{"compound": "HgCdS2", "space_group": "P3m1", "method": "ML-r2SCAN", "Eg (r2SCAN, no SOC) [eV]": 0.59}